Task: estimate the ML-r2SCAN result for the (10-11) surface of Sm2O2(HfN2) (P-3m1) (remark: 4f levels left out).
Answer: ionization energy 4.21 eV

Q: What does ML-r2SCAN give for the (01-12) surface of ZnCN2 (R-3m)?
A: The ionization energy is 5.41 eV.

Q: What does ML-r2SCAN give for the (10-1) surface plane of Gd3Cu3O8 (P21)?
A: The ionization energy is 5.08 eV.

Q: What does ML-r2SCAN give for the (10-12) surface plane of LaAlTeO6 (P-31c)?
A: The ionization energy is 6.55 eV.